C12H8MnN6O5 (P-1, #2) was studied in ML-r2SCAN+rVV10, where its estimated band gap equals 1.31 eV. Fm-3m SrF2(110) on R-3 SbI3(0001) was studied in ML-r2SCAN+rVV10 with HSE06 band edges, where its valence offset (film less substrate) equals -2.62 eV. Within ML-r²SCAN, TmAl2Co6Si2 (P4/mmm) (remark: 4f levels left out) is found to have an estimated band gap of 0.00 eV. Within ML-r2SCAN+rVV10 with HSE06 band edges, P42/mnm MoO2(101) on I41/amd Mg2NF(001) (remark: this method failed a lab check) is found to have an electron barrier of 1.35 eV. Co2MnFeS4 (I-4, #82) was studied in ML-r2SCAN+rVV10, where its energy of formation equals -0.62 eV/atom. Within ML-r²SCAN, Ti8AlSn2 (C2/m, #12) is found to have a shear modulus of 53 GPa. amorphous Lu0.59Si0.38P0.03O0.878N0.561 was studied in ML-r2SCAN+rVV10 (remark: a learned potential made the glass), where its formation energy equals -2.64 eV/atom. Within ML-r²SCAN, Fe2CoSiP12Pd2 (C2) is found to have a plasma frequency of 1.77 eV. Within ML-r2SCAN with HSE06 band edges, a Zr atom occupying a Sc lattice site in bismuth scandium oxide (C2/c, #15) (growth conditions giving the lowest defect formation energy) (remark: further charges may be stable) is found to have a formation energy with Fermi level in mid gap of -0.23 eV. tantalum triselenide (P21/m, #11) was studied in ML-optB86b-vdW, where its estimated band gap equals 0.00 eV. a CuAu(101)/Mo-terminated trimolybdenum silicide (001) (A15 structure) stack was studied in ML-r2SCAN+rVV10 (remark: this method failed a lab check), where its work of separation equals 3.11 J/m². Within ML-r²SCAN, Ag3PdSc3O8 (C2/m, #12) is found to have a hole mass of 1.96 m_e. Sr5La3Pa2Al5O25 (P21/c) was studied in ML-r2SCAN+U, where its estimated band gap equals 1.71 eV. Within ML-r²SCAN, the (01-13) dititanium nitride surface (P-3m1, #164) is found to have a work function of 3.52 eV. Within ML-HSE06, Ca2Pt4InSi3 (P-4m2, #115) is found to have an estimated band gap of 0.00 eV. Within ML-r²SCAN, Sr3Ga4 (Immm, #71) is found to have a phonon-limited resistivity at 300 K of 74 μΩ cm. YTiInSe (P21/c, #14) was studied in ML-r²SCAN, where its bulk modulus equals 73 GPa. K0.5Ag0.5TaO3/CaHf0.5Sn0.5O3 on Ba0.5Pb0.5TiO3(001) was studied in an ML model of a dielectric-dependent hybrid + spin-orbit coupling (remark: this method failed a lab check), where its hole barrier from the first layer into the second equals 0.81 eV. Within ML-r2SCAN+rVV10, amorphous Ge32Te52Se16 (remark: a learned potential made the glass) is found to have a density of 5.14 g/cm³. the (001) Mg5Co2O8 surface (Immm, #71) (from the bulk band edges) was studied in ML-HSE06, where its ionization energy equals 6.10 eV. Within ML-r2SCAN+rVV10 with HSE06 band edges, a platinum ditelluride (0001) [P-3m1]/LaCuO2(01-12) [R-3m] Schottky contact (remark: this method failed a lab check) is found to have an electron barrier of 2.43 eV. a molybdenum(110)/yttrium oxyfluoride (0001) (rhombohedral oxyfluoride structure) stack was studied in ML-r2SCAN+rVV10 (remark: this method failed a lab check), where its work of separation equals 0.60 J/m². crystalline Ta3Ir on amorphous ZrO2 was studied in ML-r²SCAN (remark: a learned potential made the glass), where its unrelaxed work of separation equals 3.86 J/m². Within ML-r2SCAN+rVV10, Fm-3m RbH(110) on I4/mmm Sr4P2O(001) (remark: this method failed a lab check) is found to have a work of separation of 0.56 J/m².